Estimates for ideal, clean interfaces

crystal; theory; remark; work of separation [J/m²]
interface between Be(0001) and HfN(110) (rock salt type); ML-estimated r2SCAN+rVV10; this method has passed no lab check, and failed one on pairs that react; 2.89
YGa₂(0001) on Bi₂Te₂Se(0001); ML-estimated r2SCAN+rVV10; this method failed a lab check: work of separation; 1.96
CoSi(110) on LiZn(100); ML-estimated r2SCAN+rVV10; -; 2.35
Ti₈Se₃(001) on MoB(001); ML-estimated r2SCAN+rVV10; -; 3.56
I4/mcm Ta2Si(112) on Imm2 Cu2SnTe3(121); ML-estimated r2SCAN+rVV10; -; 2.62
P63/mmc PtSb(10-10) on Cmcm YGe(001); ML-estimated r2SCAN+rVV10; -; 1.79
interface between Al(111) and YAlO₃(001) (orthorhombic perovskite type); ML-estimated r2SCAN+rVV10; this method failed a lab check: a work of adhesion's change between two substrates; 1.27
Ni₃P(101) on Zr(0001); ML-estimated r2SCAN+rVV10; -; 4.34
R-3m BaTiF6(01-12) on Fm-3m Cs2PbCl6(100); ML-estimated r2SCAN+rVV10; -; 0.17
PdSb₂(100) on CuAu(001); ML-estimated r2SCAN+rVV10; -; 2.28
cubic GaN(110) on SnF₄(001); ML-estimated r2SCAN+rVV10; -; 0.39
Pd₂Si(0001) on SrCl₂(111); ML-estimated r2SCAN+rVV10; this method failed a lab check: work of separation; 0.48
TiSi(110) on PdGa(100); ML-estimated r2SCAN+rVV10; -; 2.39
Ibam SiSe2(010) on Fd-3m Si(100); ML-estimated r2SCAN+rVV10; -; 0.4
interface between Li(110) and SrO(110) (rock salt type); ML-estimated r2SCAN+rVV10; this method failed a lab check: a work of adhesion's change between two substrates; 1.45
tetragonal YSi₂(103) on Rh(100); ML-estimated r2SCAN+rVV10; -; 5.22
Ni₃S₂(101̄1) on AgGaS₂(101); ML-estimated r2SCAN+rVV10; this method failed a lab check: work of separation; 0.68
MoSi₂(001) on LaSb(100); ML-estimated r2SCAN+rVV10; -; 1.76
ZrB₂(0001) on Ta(110); ML-estimated r2SCAN+rVV10; -; 6.02
P63/mmc Ti3SiC2(0001) on Pnma NaMgF3(010); ML-estimated r2SCAN+rVV10; this method failed a lab check: work of separation; 1.17
interface between Fe(110) and YTaO₄(1̄11) (M′-fergusonite type); ML-estimated r2SCAN+rVV10; this method failed a lab check: a work of adhesion's change between two substrates; 1.41
KSmS₂(101̄4) on CuBSe₂(101); ML-estimated r2SCAN+rVV10; -; 0.66
KCuO₂(110) on YCuS₂(100); ML-estimated r2SCAN+rVV10; -; 0.94
SiO₂(001) (P4₃2₁2) on La₃TaO₇(100); ML-estimated r2SCAN+rVV10; -; 2.47